Calculated results with some random noise added

{"formula": "polar orthorhombic HfO2", "case": "nearest-neighbor pair of a Ta_Hf substitution and Sc on the Hf site", "xc": "approximate HSE06", "pair binding energy at total charge +1 [eV]": 0.05}